Estimates from a network trained on simulations for materials that may not exist.

With ML-r2SCAN meta-GGA, we obtain for K2Rb2SbAsF10 [Cmcm] a conduction-band effective mass of 2.76 m0. With ML-r2SCAN meta-GGA, we obtain for Ca3Zn deposited on a-ZrO2 (remark: a learned potential made the glass; this method failed a lab check) an effective work function (EWF) of 3.54 eV. Calculations on trigonal BaMg2As2(0001) on a hexagonal Li3P(0001) substrate with ML-r2SCAN+rVV10 with HSE06 band edges yield an E_v(BaMg2As2) - E_v(Li3P) of 0.16 eV. Calculations on a neutral Va_Sb center in Bi3SbTe6 [R-3m] (μ_Sb at the Sb-rich limit) with ML-r2SCAN+rVV10 yield an E_form of 1.57 eV. With ML-r2SCAN meta-GGA, we obtain for the (110) surface of TiTa14Nb [Cmmm] a workfunction of 4.02 eV. With ML-r2SCAN+rVV10, we obtain for La0.51Hf0.34Ge0.15O1.745 glass (remark: a learned potential made the glass) a dens. of 6.99 g/cc. With ML-r2SCAN meta-GGA, we obtain for a solid solution of arsenic in palladium at a temperature of 650 K a segregation free energy at grain boundaries (ΔF_seg) of -0.65 eV. With ML-r2SCAN+rVV10, we obtain for MnZrS3 [Pnma] an incompressibility of 65 GPa. With ML-r2SCAN+rVV10, we obtain for bilayer BiBr3 (remark: this method failed a lab check) a work of adhesion of 0.179 J/m^2. Calculations on the TaB(111) (CrB type)–Fe(110) interface with ML-r2SCAN+rVV10 (remark: this method failed a lab check) yield an interfacial work of separation of 4.79 J/m^2. With ML-r2SCAN meta-GGA, we obtain for a solid solution of hydrogen in iridium at a temperature of 450 K a segregation free energy at grain boundaries (ΔF_seg) of -0.60 eV. With ML-r2SCAN+rVV10, we obtain for TiN(001) on Ca-ended CaTiO3(010) (orthorhombic perovskite structure) (remark: this method failed a lab check) an interfacial work of separation of 1.04 J/m^2. Calculations on the Y0.5Bi0.5Ga0.25Lu0.75O3–AgTaxNb1−xO3 (x = 0.25) heterointerface (substrate: AgNbO3(001)) with an ML model of a dielectric-dependent hybrid + spin-orbit coupling (remark: this method failed a lab check) yield an E_c(AgTa0.25Nb0.75O3) - E_c(Y0.5Bi0.5Ga0.25Lu0.75O3) of -2.09 eV. Calculations on Hf2Co3Ni4 [C2/m] with ML-r2SCAN meta-GGA yield a heat of formation of -0.28 eV per atom. With ML-r2SCAN meta-GGA, we obtain for GeSrOxNy glass (Ge:Sr = 94:6, O:N = 76:24) (remark: a learned potential made the glass) an estimated band gap (tail states included) of 2.66 eV. Calculations on antiperovskite K3OI(100) on a hexagonal ZnS(10-10) [4H polytype] substrate, fit 3 with ML-r2SCAN+rVV10 with HSE06 band edges yield an E_v(K3OI) - E_v(ZnS) of 0.85 eV. Calculations on a Be_i center in Ca12Al14O33 [I-4] with an ML model of the study of a defect (r2SCAN, against HSE06's band edges) (remark: further charges may be stable) yield a mid-gap defect formation energy in the most favourable chemical-potential limit of -0.65 eV. Calculations on Ba3Ca2MgSi4Ni3Sn12 [R3m] with ML-r2SCAN meta-GGA yield an incompressibility of 55 GPa. With ML-r2SCAN meta-GGA, we obtain for ZnMg8Sb2 [C2/m] a heat of formation of -0.13 eV per atom. Calculations on PdAu2Zn7 [P3m1] with ML-r2SCAN meta-GGA yield a modulus of elasticity in shear of 23.7 GPa. Calculations on a ScSi contact to diamond(001) with ML-r2SCAN meta-GGA yield an interface energy E_int of 3.27 J/m^2. With ML-r2SCAN meta-GGA, we obtain for Bi3Sb3PO12 [Pmmm] an unscreened plasma frequency of 2.21 eV. Calculations on the dilute limit of Sc doping in Cr [Im-3m] with ML-r2SCAN meta-GGA yield a heat of solution ΔH_sol from the pure element of 1.50 eV. With ML-r2SCAN+rVV10, we obtain for C5H6O4S3 [C2/c] an effective hole mass of 4.9 m0. With ML-r2SCAN with hybrid band edges, we obtain for the a-Al2Ba2O7/InAs insulator-semiconductor interface (remark: a learned potential made the glass; this method failed a lab check) an electron barrier height of 3.47 eV. With ML-r2SCAN+rVV10, we obtain for the Tl(0001)/1L-ZrSe2 junction a W_ad (unrelaxed) of 0.62 J/m^2. Calculations on Ac3IrO6 [P4/mnc] with ML-HSE06 hybrid DFT yield an ion-clamped dielectric constant of 4.45. With ML-HSE06 hybrid DFT, we obtain for Ge5Si27Te68 glass (remark: a learned potential made the glass) an estimated bandgap without tail states of 1.69 eV. Calculations on amorphous Co47B43P10 with ML-r2SCAN meta-GGA (remark: a learned potential made the glass) yield a dens. of 6.84 g/cc. Calculations on LiCrCl4 [Imma] (for T = 300 K) with ML-r2SCAN+U yield an isotopically pure κ_ph of 3.4 W/(m·K). Calculations on Rb3GdI6 [C2] with ML-HSE06 hybrid DFT yield an estimated E_g of 4.27 eV. With ML-r2SCAN+rVV10, we obtain for the (10-10) facet of SrCu3As2 [P-3m1] a surface energy σ of 0.98 J/m^2.